A fitted model's guesses for materials that may not exist:

According to ML-r2SCAN, rhombohedral BeB$_9$N [R$\bar{3}$m] has an ε$_∞$ (r2SCAN) of 7.2.

According to ML-r²SCAN+rVV10, orthorhombic NdCs$_3$Cl$_6$ [Pbcm] has a hole effective mass of 8 m₀.

According to ML-r2SCAN, rhombohedral CdPtB$_2$O$_6$ [R$\bar{3}$] (remark: without LO-TO splitting) has a maximum zone-center phonon frequency (no LO-TO splitting) of 1259 cm^-1.

At the ML-HSE06 level, a niobium substitutional on zirconium in polar orthorhombic zirconium oxide (remark: further charges may be stable) shows a (0/-) charge transition level above the VBM of 4.3 eV.

At the ML-RPBE level, a (11$\bar{3}$)-oriented surface of monoclinic Hf$_2$OGe$_2$ [C2/m] shows a ΔE_H (RPBE) of -0.3 eV.

At the ML-r²SCAN+rVV10 level, 71.8SiO$_2$–20.5Al$_2$O$_3$–7.7B$_2$O$_3$ glass (mol%) (remark: a learned potential made the glass) shows a formation energy per atom (E$_{form}$) of -3.0 eV/atom.

At the ML-r²SCAN+rVV10 level, trigonal SnBi$_4$Te$_7$ [P$\bar{3}$m1] (300 K) shows a lattice thermal conductivity κ$_{pure}$ of isotopically pure material of 1.2 W/m·K.

At the ML-DD-r²SCANH with spin-orbit coupling level, orthorhombic BiBaHO$_2$ [P2$_1$2$_1$2$_1$] shows a predicted electronic band gap of 3.5 eV.

At the ML-HSE06 level, rhombohedral Sn$_4$Cu$_3$I [R$\bar{3}$m] shows a predicted electronic band gap of 0.0 eV.

According to ML-r²SCAN and r²SCAN+rVV10, OsO3F2 [P21/c] has an ε$_s$ of 6.0.

According to ML-r²SCAN with HSE06 band edges, a Ti$_4$P$_3$ contact on AlGaN$_2$(10$\bar{1}$0) (remark: this method failed a lab check) has an n-type SBH of 1.6 eV.

At the ML-r2SCAN level, a (01$\bar{1}$5)-oriented surface of rhombohedral CuPd$_3$ [R$\bar{3}$m] shows a workfunction of 5.1 eV.

At the ML-r2SCAN level, Hf2TiW2H5 [P3m1] shows a formation energy per atom of -0.3 eV/atom.

According to ML-r²SCAN+rVV10, hexagonal caesium calcium chloride (CsCaCl$_3$) [P6$_3$/mmc] (300 K) has a lattice thermal conductivity κ$_{pure}$ of isotopically pure material of 0.9 W/m·K.

At the ML-r²SCAN+rVV10 level, Ir$_3$Si(101) (I4/mcm)/Nb$_2$O$_5$(001) (C2/c) (remark: this method failed a lab check) shows a separation work of 1.3 J/m2.

According to ML-r2SCAN, a (010)-oriented surface of orthorhombic ScZnLa$_2$Se$_5$ [Cmc2$_1$] has a workfunction of 4.0 eV.

At the ML-r2SCAN level, orthorhombic Cu$_3$Ca$_4$Ge [Pmm2] shows a bulk modulus of 41 GPa.

According to ML-r²SCAN+rVV10, tetragonal AlZn$_2$Au$_6$Li [P4mm] has a shear elastic modulus of 25 GPa.

According to ML-r2SCAN, amorphous Co75P20Fe5 (remark: a learned potential made the glass; the modulus is about 15% above a fully relaxed glass's) has an elastic modulus of 164 GPa.

According to ML-r²SCAN with HSE06 band edges, a magnesium substitutional on indium in tetragonal InPS$_4$ [I$\bar{4}$] (remark: further charges may be stable) has a (0/-) charge transition level above the VBM of 0.7 eV.

According to ML-r²SCAN with HSE06's shift, 52.6Al$_2$O$_3$–19.8Y$_2$O$_3$–27.6HfO$_2$ glass (mol%) (remark: a learned potential made the glass; this method failed a lab check) has a predicted optical band gap E$_g$ from the Tauc plot of 5.9 eV.

According to ML-r²SCAN+rVV10, ScNbGa2BiS6 [R-3m] has a formation energy per atom of -1.1 eV/atom.

At the ML-r2SCAN level, Bi in Rh at 400 K shows a ΔG$_{seg}$ (bulk → GB) of -1.0 eV.

At the ML-HSE06+SOC level, the In$_x$Al$_{1-x}$P (x = 0.875)/In$_{0.25}$Al$_{0.1875}$Ga$_{0.5625}$As$_{0.875}$Sb$_{0.125}$ heterojunction grown on InP(001) (remark: this method failed a lab check) shows a VBO (first layer relative to the second layer) of -0.6 eV.

At the ML-r²SCAN+rVV10 with HSE06 band edges level, a SrTl(111) (Pm$\bar{3}$m) contact to NaTlO$_2$(10$\bar{1}$4) (R$\bar{3}$m) (remark: this method failed a lab check) shows an n-type SBH of -0.5 eV.

According to ML-r²SCAN+D3, amorphous Si8Se92 (remark: a learned potential made the glass) has a formation energy per atom (ΔE$_f$) of 0.0 eV/atom.

At the ML-r²SCAN+rVV10 level, Si$_{0.62}$B$_{0.25}$Al$_{0.13}$O$_{0.525}$N$_{0.857}$ glass (remark: a learned potential made the glass) shows an elastic modulus of 167 GPa.

At the ML-r2SCAN level, Pt and Zn on each other's sites in tetragonal ZnPt$_9$Cr$_2$ [P4/mmm] (charge: 0) shows a swap energy ΔE$_{swap}$ for two nearby atoms of 0.1 eV.

At the ML-DD-RSH-CAM level, a missing phosphorus atom in tetragonal ordered In$_{0.5}$Ga$_{0.5}$P [I$\bar{4}$2d] (remark: further charges may be stable) shows a (+/0) charge transition level above the VBM of 1.2 eV.

According to ML-r²SCAN+rVV10 with HSE06 band edges, a film of Ca$_3$SiO(110) (Pnma) on NaF(100) (Fm$\bar{3}$m) has a VBO (film relative to the substrate) of 7.0 eV.

At the ML-r²SCAN+U+rVV10 level, triclinic Mg$_4$CuO$_5$ [P1] shows a formation energy per atom of -2.6 eV/atom.

At the ML-r²SCAN+rVV10 level, 34.2La$_2$O$_3$–56.4ZrO$_2$–9.4WO$_3$ glass (mol%) (remark: a learned potential made the glass) shows an elastic modulus of 96 GPa.